Q: What does ML-r2SCAN+rVV10 give for KPt2ZnGa2 [P4/nmm]?
A: The E$_{form}$ is -0.49 eV atom⁻¹.

Q: What does ML-r2SCAN meta-GGA give for Ca$_3$Au$_2$Al$_4$ [#12]?
A: The E$_{form}$ is -0.57 eV atom⁻¹.

Task: estimate the ML-r2SCAN meta-GGA result for Zr$_3$Sn$_2$ON [#10].
Answer: E$_{form}$ -1.48 eV atom⁻¹

Task: estimate the ML-r2SCAN meta-GGA result for Cs6In4GaSn4Au11 [P1].
Answer: E$_{form}$ -0.34 eV atom⁻¹

Q: What does ML-r2SCAN+U give for TiO(SO3) [Pnma]?
A: The E$_{form}$ is -2.21 eV atom⁻¹.

Task: estimate the ML-r2SCAN meta-GGA result for ZrTaMoIr [#216].
Answer: E$_{form}$ -0.54 eV atom⁻¹

Q: What does ML-r2SCAN meta-GGA give for TeOF$_2$ [#52]?
A: The E$_{form}$ is -1.80 eV atom⁻¹.

Q: What does ML-r2SCAN meta-GGA give for Cs$_2$ZrSnS$_4$ [#10]?
A: The E$_{form}$ is -1.39 eV atom⁻¹.